Surrogate-model predictions for real and hypothetical materials:

We ran ML-DFT-r2SCAN on Y5MnSe4 in I4/m and found that its E_form is -1.60 eV/atom.

We ran ML-DFT-r2SCAN on Sc5Co2Sn in I4/mcm, No. 140 and found that its E_form is -0.34 eV/atom.